Predictions of a model fitted to DFT for known or invented materials (not simulated directly):

| Compound | Space group | Method | Total magnetic moment per atom [μB/atom] |
|---|---|---|---|
| LiMgSn7 | P-43m | ML-r2SCAN+rVV10 | 0.000 |